Compound & Symmetry & Case & Method & Remark & Result \\
\hline
AlN(000$\bar{1}$) with a TaCr$_2$ overlayer & - & - & ML-r2SCAN with HSE06 band edges & this method failed a lab check & φ$_{Bn}$ 2.0 eV \\
hexagonal AsS & P$\bar{6}$m2 & arsenic monovacancy & ML-r2SCAN+rVV10 with HSE06 band edges & further charges may be stable & (0/-) CTL above the VBM 0.6 eV \\